cubic Ta<sub>3</sub>WMn<sub>4</sub> (Pm-3m)
functional: ML-DFT (PBEsol)
predicted band gap E<sub>g</sub>: 0.00 eV